Surrogate-model predictions

Formula	Method	Remark	Work of separation (WoS) [J m⁻²]
cubic AcH2 (111)/hexagonal WS2 (0001)	ML-estimated r2SCAN+rVV10	this method failed a lab check: work of separation	0.84
hexagonal Pt2B (0001)/orthorhombic Rb2Se3 (110)	ML-estimated r2SCAN+rVV10	this method failed a lab check: work of separation	1.05
cubic Ir (110)/half-Heusler HoNiSb (110)	ML-estimated r2SCAN+rVV10	this method failed a lab check: work of separation	3.69
cubic YbHg (110)/monoclinic CuAl (11-2)	ML-estimated r2SCAN+rVV10	-	2.48